# Output of a DFT surrogate (not first-principles results)

* Nb2CS2 contact to ML ZrS3: ML-r2SCAN+rVV10 with HSE06 band edges (remark: this method failed a lab check) electron barrier 1.04 eV
* Mo (100) contact to ML GaS: ML-r2SCAN+rVV10 with HSE06 band edges (remark: this method failed a lab check) electron barrier 1.46 eV
* Mg (0001) contact to ML MoS2: ML-r2SCAN+rVV10 with HSE06 band edges (remark: this method failed a lab check) electron barrier 0.39 eV
* NbS2 contact to ML Bi2Se3: ML-r2SCAN+rVV10 with HSE06 band edges (remark: this method failed a lab check) electron barrier 0.52 eV
* Pt (110) contact to ML BiOCl: ML-r2SCAN+rVV10 with HSE06 band edges (remark: this method failed a lab check) electron barrier 0.00 eV
* IrO2 (110) contact to ML GaTe: ML-r2SCAN+rVV10 with HSE06 band edges (remark: this method failed a lab check) electron barrier 1.35 eV
* Sn (101) contact to ML BiOBr: ML-r2SCAN+rVV10 with HSE06 band edges (remark: this method failed a lab check) electron barrier -0.35 eV
* HfTe2 contact to ML GaTe: ML-r2SCAN+rVV10 with HSE06 band edges (remark: this method failed a lab check) electron barrier 1.28 eV
* As (01-12) contact to ML SnS2: ML-r2SCAN+rVV10 with HSE06 band edges (remark: this method failed a lab check) electron barrier 0.22 eV
* NbN (100) contact to ML MoSe2: ML-r2SCAN+rVV10 with HSE06 band edges (remark: this method failed a lab check) electron barrier 0.33 eV
* Pt3Sn (111) contact to ML ZrS3: ML-r2SCAN+rVV10 with HSE06 band edges (remark: this method failed a lab check) electron barrier 0.22 eV
* HfTe2 contact to ML MoSi2N4: ML-r2SCAN+rVV10 with HSE06 band edges (remark: this method failed a lab check) electron barrier 1.24 eV
* NbS2 contact to ML SnS: ML-r2SCAN+rVV10 with HSE06 band edges (remark: this method failed a lab check) electron barrier 1.88 eV
* Ag (110) contact to ML HfS2: ML-r2SCAN+rVV10 with HSE06 band edges (remark: this method failed a lab check) electron barrier 0.23 eV
* NbS2 contact to ML SnSe2: ML-r2SCAN+rVV10 with HSE06 band edges (remark: this method failed a lab check) electron barrier 0.98 eV
* monolayer SnS on NbC(100): ML-r2SCAN+rVV10 with HSE06 band edges (remark: this method failed a lab check) electron barrier 0.60 eV
* Ir (100) contact to ML WSSe (Se side down): ML-r2SCAN+rVV10 with HSE06 band edges (remark: this method failed a lab check) electron barrier 1.12 eV
* monolayer PbI2 on Ag(100): ML-r2SCAN+rVV10 with HSE06 band edges (remark: this method failed a lab check) electron barrier -0.25 eV
* monolayer HfS2 on PdTe2: ML-r2SCAN+rVV10 with HSE06 band edges (remark: this method failed a lab check) electron barrier 0.29 eV
* monolayer HfS2 on Al(111): ML-r2SCAN+rVV10 with HSE06 band edges (remark: this method failed a lab check) electron barrier 0.28 eV
* NiSi2 (110) contact to ML antimonene: ML-r2SCAN+rVV10 with HSE06 band edges (remark: this method failed a lab check) electron barrier 0.77 eV
* NiTe2 contact to ML HfS2: ML-r2SCAN+rVV10 with HSE06 band edges (remark: this method failed a lab check) electron barrier 0.28 eV
* Co (10-10) contact to ML PtSe2: ML-r2SCAN+rVV10 with HSE06 band edges (remark: this method failed a lab check) electron barrier 1.10 eV
* monolayer PdSe2 on Pd(110): ML-r2SCAN+rVV10 with HSE06 band edges (remark: this method failed a lab check) electron barrier 1.05 eV
* HfTe2 contact to ML WSe2: ML-r2SCAN+rVV10 with HSE06 band edges (remark: this method failed a lab check) electron barrier 1.35 eV
* Ir (111) contact to ML GaSe: ML-r2SCAN+rVV10 with HSE06 band edges (remark: this method failed a lab check) electron barrier 1.01 eV
* CoSi2 (110) contact to ML WSSe (S side down): ML-r2SCAN+rVV10 with HSE06 band edges (remark: this method failed a lab check) electron barrier 0.58 eV
* monolayer WSSe (Se side down) on Ta(100): ML-r2SCAN+rVV10 with HSE06 band edges (remark: this method failed a lab check) electron barrier 0.71 eV
* CoSi2 (111) contact to ML PtS2: ML-r2SCAN+rVV10 with HSE06 band edges (remark: this method failed a lab check) electron barrier 1.02 eV
* PdTe2 contact to ML α-In2Se3 (tetrahedral In down): ML-r2SCAN+rVV10 with HSE06 band edges (remark: this method failed a lab check) electron barrier 0.70 eV
* Rh (100) contact to ML ZrS2: ML-r2SCAN+rVV10 with HSE06 band edges (remark: this method failed a lab check) electron barrier 0.68 eV
* monolayer MoSi2N4 on Td-MoTe2: ML-r2SCAN+rVV10 with HSE06 band edges (remark: this method failed a lab check) electron barrier 1.03 eV